Estimates for ideal, clean interfaces

Within ML-r2SCAN+rVV10, PdSb2(110) (Pa-3) on BN(110) (F-43m) (remark: this method failed a lab check: work of separation) is found to have a work of separation of 0.79 J/m². Mo(110) bonded to WO3(010) (monoclinic tungsten trioxide structure) was studied in ML-r2SCAN+rVV10 (remark: this method failed a lab check: a work of adhesion's change between two substrates), where its work of separation equals 1.95 J/m². Nb3Ge(100) (Pm-3n) on Nb3Sn(110) (Pm-3n) was studied in ML-r2SCAN+rVV10, where its work of separation equals 4.78 J/m². Within ML-r2SCAN+rVV10, LiZn(111) (Fd-3m) on K2PtCl6(111) (Fm-3m) (remark: this method failed a lab check: work of separation) is found to have a work of separation of 1.26 J/m². Within ML-r2SCAN+rVV10, Zr3Te(110) (I-4) on InS(100) (Pnnm) (remark: this method failed a lab check: work of separation) is found to have a work of separation of 3.38 J/m². Sm2O2S(0001) (P-3m1) on CrI3(0001) (R-3) was studied in ML-r2SCAN+rVV10, where its work of separation equals 0.32 J/m². Within ML-r2SCAN+rVV10, V3Sb(110) (Pm-3n) on ZnO(10-10) (P6_3mc) (remark: this method failed a lab check: work of separation) is found to have a work of separation of 3.39 J/m². Within ML-r2SCAN+rVV10, TiH2(101) (I4/mmm) on Ti8C5(0001) (R-3m) is found to have a work of separation of 4.14 J/m². MoP2(010) (Cmc2_1) on Fe2B(101) (I4/mcm) was studied in ML-r2SCAN+rVV10, where its work of separation equals 3.03 J/m². Within ML-r2SCAN+rVV10, P6/mmm YSi2(11-20) on Fm-3m HoAs(100) is found to have a work of separation of 1.04 J/m². Within ML-r2SCAN+rVV10, Fm-3m Pb(100) on C2/m TaAs2(20-1) is found to have a work of separation of 1.23 J/m². Within ML-r2SCAN+rVV10, Al(111) (Fm-3m) on CoAl(100) (Pm-3m) is found to have a work of separation of 5.74 J/m².